# Values estimated by a neural network

formula	method	remark	Young's modulus [GPa]
amorphous Ti49Nb34La17 oxide	ML-r²SCAN+rVV10	a learned potential made the glass	96
a-SiO₂-Al₂O₃-MgO (molar ratio 65.8:24.2:9.9)	ML-r²SCAN+rVV10	a learned potential made the glass	89
a-Al₂O₃-HfO₂ (36.1 mol% HfO₂, balance Al₂O₃)	ML-r²SCAN+rVV10	a learned potential made the glass	158
a-Zr₀.₈₈Al₀.₀₇Sc₀.₀₅O₁.₃₄N₀.₄	ML-r²SCAN+rVV10	a learned potential made the glass	147